Values estimated by a neural network for materials that may not exist (not first-principles results):

We ran ML-r2SCAN on Sc₅VN₆ (C2/m) and found that its G-modulus is 171 GPa. When MgMnScO₄ (P4₁22) is calculated with ML-r2SCAN+U (remark: without LO-TO splitting), the top zone-centre optical mode is 674 1/cm. When the Mn₃Sn (20-21) surface (P6/m) is calculated with ML-RPBE, the RPBE adsorption energy of O is -1.18 eV. When La₃Ga on HfSiO₄ is calculated with ML-r2SCAN (remark: a learned potential made the glass; this method failed a lab check), the Φ_m,eff is 3.67 eV. When Ti(0001) on Sn-ended CaSnO3(010) (orthorhombic perovskite structure) is calculated with ML-r2SCAN+rVV10 with HSE06 band edges, the n-type barrier height is 0.56 eV. When the amorphous SiO₂/HfO₂ interface modified by an oxide layer of 75 at.% Mo and 25 at.% Pb on a cation basis is calculated with ML-r2SCAN (remark: a learned potential made the glass; this method failed a lab check; the HfO2 is largely crystalline), the change in threshold voltage is -0.473 V. When melt-quenched amorphous Si₁₀.₈Al₁₀.₁Zr₈.₃Bi₆.₉O₆₃.₈ is calculated with ML-r2SCAN+rVV10 (remark: a learned potential made the glass), the density (d) is 4.64 g cm⁻³. When crystalline Ni3Ag on amorphous HfO2 is calculated with ML-r2SCAN (remark: a learned potential made the glass), the unrelaxed work of adhesion is 1.15 J/m2. We ran ML-r2SCAN on melt-quenched amorphous Ge₁₈.₆Mg₁₄.₁Sn₅.₃O₆₂ (remark: a learned potential made the glass) and found that its static dielectric constant is 9.8. When Sr2HoNbO6 (Fm-3m) is calculated with ML-r2SCAN, the formation energy from the elements is -3.35 eV atom⁻¹. We ran ML-r2SCAN+rVV10 on the Zr₃NiAs₂ (101) surface (Pmm2) and found that its surface energy γ is 1.80 J/m2. We ran ML-r2SCAN on melt-quenched amorphous Si₂₅.₅Y₁₁.₄O₅₃N₁₀.₁ (remark: a learned potential made the glass) and found that its predicted bandgap energy with band tails included is 3.90 eV. We ran ML-r2SCAN on Ca₄Pd₂Ag₅ (P2/m) and found that its plasma energy ħω_p is 4.39 eV. When Ti₃CoRe₂N (Fd-3m) is calculated with ML-r2SCAN, the plasma energy ħω_p is 1.95 eV. When melt-quenched amorphous Al₁₃Ta₁₂.₄Zr₈O₆₆.₆ is calculated with ML-r2SCAN with HSE06's shift (remark: a learned potential made the glass; this method failed a lab check), the predicted E_g (Tauc) is 4.92 eV. When the La₃Cu₃Bi₄ (110) surface (I-43d) is calculated with ML-r2SCAN, the IP is 4.19 eV.